Estimated by a model fitted to DFT

crystal & functional & remark & work of separation [J m⁻²] \\
\hline
interface between Pd(111) and Mo$_5$Si$_3$(101) & ML-r2SCAN+rVV10 & this method has passed no lab check, and failed one on pairs that react & 4.51 \\
Cr(110) on YTaO4(010) (M′-fergusonite structure) & ML-r2SCAN+rVV10 & this method failed a lab check: a work of adhesion's change between two substrates & 1.48 \\